# Learned estimates of DFT results for materials that may not exist (not simulated directly)

At the ML-HSE06 level, Sb replacing Ge in ordered Mg₀.₅Cd₀.₅GeAs₂ in I4̄ (remark: further charges may be stable) shows a trap level E_t − E_v (+1/0) of 1.1 eV.

According to ML-r2SCAN+rVV10 with HSE06 band edges, Ir on La's site in La3Au3Bi4 in I-43d (remark: further charges may be stable) has a trap level E_t − E_v (0/−1) of 0.2 eV.

According to ML-r²SCAN, a-CoFeB (atomic ratio Co:Fe:B = 59:36:5) (remark: a learned potential made the glass) has a formation energy relative to the pure elements of 0.1 eV per atom.

According to ML-HSE06, ScFeGe₃Se₇ in P1̄ has an electronic contribution to the dielectric constant of 8.

According to ML-r2SCAN+rVV10, monoclinic NbSb₂ (101̄) covered by tetragonal Pt₃Ge (101) (remark: this method failed a lab check) has a W_sep of 1.9 J m-2.

According to ML-r2SCAN+D3, non-crystalline GaSbTeSe (atomic ratio Ga:Sb:Te:Se = 11:18:53:18) (remark: a learned potential made the glass) has an energy of formation (E_form) of -0.1 eV per atom.

At the ML-r²SCAN level, InO₂B₂₈ in P1 shows an enthalpy of formation of -0.2 eV per atom.

At the ML-r²SCAN level, In₂AlN₃(112̄0) surface in P6₁ shows an IP of 5.4 eV.

According to ML-r²SCAN, LiAl(CN₂)₂ in Pbcn has an electronic contribution to the dielectric constant of 3.5.

According to ML-r²SCAN, the Cu/ZnTe (110) contact has a specific interface energy γ_i of 1.1 J m-2.

At the ML-r²SCAN level, a pair of Hg_Pt and Pt_Hg antisite defects in CsPtHg₃ in Pm3̄m (charge: 0) shows an E_f (close antisite pair) of 1.5 eV.

At the ML-r²SCAN level, crystalline Mo3ZrC4 on amorphous HfO2 (remark: a learned potential made the glass) shows an unrelaxed interfacial separation energy per unit area of 1.6 J m-2.

According to ML-r2SCAN+rVV10 with HSE06 band edges, F replacing O in La₃AgSiO₇ in P6₃ (under the most favorable growth conditions for the defect) (remark: further charges may be stable) has an energy of defect formation with the Fermi level at the gap centre of 1.0 eV.

At the ML-r2SCAN+rVV10 level, non-crystalline Si–Al–Sr–O–N (26.7 at.% Si, 6.1 at.% Al, 3.2 at.% Sr, 60.1 at.% O and 3.8 at.% N) (remark: a learned potential made the glass) shows a formation energy relative to the pure elements of -2.9 eV per atom.

According to ML-r2SCAN+rVV10 with HSE06 band edges, the As (0001)–ML ZrNCl interface (remark: this method failed a lab check) has an electron injection barrier of 0.2 eV.

According to ML-r²SCAN, La₃NiSi₂(101) surface in Pnma has a vacuum work function of 2.4 eV.

At the ML model of a dielectric-dependent hybrid with spin–orbit coupling level, the SrHfO₃/LaScO₃ interface, strained to SrSnO₃ (001) (remark: this method failed a lab check) shows a conduction band offset (LaScO₃ relative to SrHfO₃) of 0.3 eV.

According to ML-r2SCAN+rVV10 with HSE06 band edges, Pm-3n W(100) on Fm-3m SrSe(100) (remark: this method failed a lab check) has an electron injection barrier of 0.6 eV.

At the ML-r²SCAN level, NaEuSiAsS₆ in Ama2 (300 K) shows a lattice contribution to thermal conductivity in the isotopically pure limit of 0.6 W m-1 K-1.

According to ML-r2SCAN+rVV10, P-4m2 InGaSb2(100) [zincblende (110)] on P63/mmc WS2(0001) (remark: this method failed a lab check) has a W_sep of 0.2 J m-2.

At the ML-r²SCAN level, Sr₃Ni₂Zn₇ in Cmmm shows a free-carrier plasma frequency of 3.8 eV.

At the ML-r2SCAN+rVV10 level, sodium hexabromorhenate(IV) in Fm3̄m shows a CBM effective mass of 1.4 m0.

According to ML-r2SCAN+rVV10, non-crystalline Ta–La–Sr–O (18.8 at.% Ta, 9.1 at.% La, 5.7 at.% Sr and 66.4 at.% O) (remark: a learned potential made the glass) has a Young's modulus of 79 GPa.

At the ML-HSE06+D3 level, GeOsSe2S in Pnma shows an estimated electronic band gap of 1.1 eV.

According to ML-DD-RSH-CAM, P replacing S in CsCr₃S₃ in P6₃/m (remark: further charges may be stable) has a trap level E_t − E_v (0/−1) of 1.6 eV.

According to ML-HSE06, Ca₃Bi₂AsI₃O₆ in P2₁/m has an electronic contribution to the dielectric constant of 4.6.

At the ML-r2SCAN with HSE06 band edges level, the IrSn/c-BN (001) contact (remark: this method failed a lab check) shows an electron injection barrier of 3.6 eV.

At the ML-r²SCAN level, a pair of W_Ge and Ge_W antisite defects in ordered Si₀.₅Ge₀.₅W₃N in I4mm (charge: 0) shows an E_f (close antisite pair) of 2.1 eV.

At the ML model of a dielectric-dependent hybrid with spin–orbit coupling level, La0.5Y0.5ScO3/Ba0.5Pb0.5TiO3 on NdScO3(001) (remark: this method failed a lab check) shows a conduction band offset (Ba₀.₅Pb₀.₅TiO₃ relative to La₀.₅Y₀.₅ScO₃) of -2.9 eV.

According to ML-r²SCAN, Ba₃Ge₂Si₂Te in I4̄2m has a mean κ_lat at 300 K with no phonon–isotope scattering (r2SCAN phonon BTE) of 0.6 W m-1 K-1.

At the ML-r²SCAN level, the (110) surface of BaAl3Ge in P4/mmm shows a surface formation energy of 0.6 J m-2.

According to ML-r²SCAN, largely disordered CaTi on amorphous Al2O3 (remark: a learned potential made the glass) has an unrelaxed interfacial separation energy per unit area of 3.9 J m-2.